Estimates, from a fitted model

# ML-estimated elastic constant C12 [GPa]; ML-estimated atomic volume Ω [Å³]; ML-estimated highest phonon frequency [THz]; ML-estimated volume modulus [GPa]
Sn9Ni2Ca is 44 23.2 6.0 66
Er0.96Pr0.04 is 29 30.6 4.0 44.4
Fm-3m Cu0.23Ni0.77 is 150 11.05 8.7 174
CaCs4Br3F21 is 7.2 18.80 18 11.9
TaB12 is 150 7.54 33 254
MgMn3 is 41 14.74 9.4 79
SmNaCsF5 is 19 18.27 15 31.4
Mo5GeB2 is 160 12.71 17 272
Tl4Cs (#139) is 16 35.0 2.9 18.2
Hf0.8Y0.2Se1.909 (#225) is 28 25.2 7.0 45.1
ScRb9As7B3 is 12 32.8 28 18.1
Sc2.59Nd0.25O4 is 120 12.03 21 182
CeIr is 71 22.0 4.6 109
Tl0.15K0.85Cl is 8 31.7 4.8 17.3
Cs6Zn2Fe4O11 is 42 18.64 20 57
BaCsF3 is 23 23.5 8.0 36.6
Zn0.95Cd0.05Te is 42 28.3 5.6 49.5
K2AgBiCl6 is 21 29.3 8.4 25.4
Fe0.32Co0.68 (#225) is 150 11.71 8.4 169
Co2SrO4 is 80 11.84 21 126
Ni0.05Co0.95 is 160 11.14 8.5 187
Pm-3m Y0.85Dy0.15Ag is 54 23.6 4.3 70
TiVMo is 140 15.51 9.4 175
B11Ta6 is 150 8.99 24 335
Cs0.1Rb0.9AsF6 is 8 15.65 21 9.5
PbMg0.15Nb0.85O3 is 70 13.73 25 95